| Crystal | Symmetry | Case | Functional | Result |
|---|---|---|---|---|
| CrIn3 | P-4m2 | In and Cr on each other's sites, charge: 0 | ML-r2SCAN | site-exchange energy for two neighboring atoms 0.99 eV |
| Ga9B6N5 | Ia-3 | (1 1 1) face | ML-r2SCAN | surface energy σ 0.71 J m⁻² |